Machine-learning estimates, not calculations

Task: estimate the surrogate r²SCAN+rVV10 result for Sr(111)/WSi-ended W5Si3(110) (remark: this method has passed no lab check, and failed one on pairs that react).
Answer: work of separation 2.06 J/m²

Q: What does surrogate r²SCAN+rVV10 give for a film of Al(110) [Fm-3m] on AgCoO2(0001) [P6_3/mmc] (remark: this method failed a lab check: work of separation)?
A: The work of separation is 3.46 J/m².